Neural-network predictions for possibly hypothetical materials.

ML-r²SCAN predicts that K2Si2O5 (space group Cc) has an E_f of -2.7 eV per atom.
ML-r2SCAN+rVV10 predicts that monoclinic La6AsO2S3 (space group C2/m) has an E_f of -2.6 eV per atom.
ML-r2SCAN+rVV10 predicts that C14H15N3O4 (space group P-1) has an E_f of -0.2 eV per atom.
ML-r²SCAN gives tetragonal TiMn2Rh (space group P4/mmm) an E_f of -0.4 eV per atom.
ML-r2SCAN+rVV10 predicts that AuSn2Te (space group R-3m) has an E_f of -0.1 eV per atom.
ML-r²SCAN predicts that orthorhombic LaAl9SbPt5 (space group Cmmm) has an E_f of -1.0 eV per atom.
ML-r²SCAN predicts that tetragonal Mn16CaMg7Ge8O32 (space group I-4) has an E_f of -2.0 eV per atom.
ML-r2SCAN+U gives triclinic Fe3CuAg2Br12 (space group P-1) an E_f of -0.6 eV per atom.